Estimates for ideal, clean interfaces

Calculations on the tetragonal CoPt(100)/4H-CdBr2(0001) interface with surrogate r2SCAN+rVV10 (remark: this method failed a lab check: work of separation) yield an ideal work of separation (W_sep) of 0.6 J m-2.
With surrogate r2SCAN+rVV10, we obtain for the hexagonal Hf(0001)/CaFe2O4-type SrIn2O4(100) interface (remark: this method failed a lab check: work of separation) an ideal work of separation (W_sep) of 4.5 J m-2.